Within ML-r²SCAN+rVV10, the copper tantalum sulfide (110)/lead zirconate (011) interface (remark: this method failed a lab check) is found to have a work of separation of 0.91 J/m².

P6422 TaSi2(10-10) on Pnma SrZrO3(010), fit 2 was studied in ML-r²SCAN+rVV10 (remark: this method failed a lab check), where its work of separation equals 2.00 J/m².

the iron rhodium (110)/calcium fluoride (111) interface was studied in ML-r²SCAN+rVV10 (remark: this method failed a lab check), where its work of separation equals 0.61 J/m².

the cubic tantalum nitride (100)/copper monotelluride (001) interface was studied in ML-r²SCAN+rVV10 (remark: this method failed a lab check), where its work of separation equals 1.08 J/m².

Within ML-r²SCAN+rVV10, the nickel monoaluminide (111)/HoTl (100) interface, coincidence cell 4 (remark: this method failed a lab check) is found to have a work of separation of 3.61 J/m².

the lithium (100)/barium sulfide (100) interface was studied in ML-r²SCAN+rVV10 (remark: this method failed a lab check), where its work of separation equals 0.54 J/m².

Within ML-r²SCAN+rVV10, the Ba3As14 (011)/trigonal praseodymium(III) oxide (0001) interface (remark: this method failed a lab check) is found to have a work of separation of 0.37 J/m².

Within ML-r²SCAN+rVV10, the KHgF3 (110)/CdZnTe2 (100) [zincblende (110)] interface (remark: this method failed a lab check) is found to have a work of separation of 0.92 J/m².

Within ML-r²SCAN+rVV10, the scandium monosilicide (111)/copper (110) interface, coincidence cell 4 (remark: this method failed a lab check) is found to have a work of separation of 2.70 J/m².

the Cu3Sn (100)/Cr5B3 (101) interface, coincidence cell 2 was studied in ML-r²SCAN+rVV10 (remark: this method failed a lab check), where its work of separation equals 3.47 J/m².

Within ML-r²SCAN+rVV10, the diyttrium carbide (10-14)/rubidium oxide (100) interface (remark: this method failed a lab check) is found to have a work of separation of 0.27 J/m².

the calcium hydride (001)/hafnium disulfide (0001) interface was studied in ML-r²SCAN+rVV10 (remark: this method failed a lab check), where its work of separation equals 0.40 J/m².

the potassium hexachlorostannate (110)/indium phosphide (110) interface was studied in ML-r²SCAN+rVV10 (remark: this method failed a lab check), where its work of separation equals 0.36 J/m².

Within ML-r²SCAN+rVV10, Fm-3m Pt(111) on Pm-3m LiTl(111) (remark: this method failed a lab check) is found to have a work of separation of 2.92 J/m².

Within ML-r²SCAN+rVV10, the Hf3Si2 (110)/germanium (100) interface (remark: this method failed a lab check) is found to have a work of separation of 3.22 J/m².

the sodium fluoride (100)/tin monoxide (001) interface was studied in ML-r²SCAN+rVV10 (remark: this method failed a lab check), where its work of separation equals 0.18 J/m².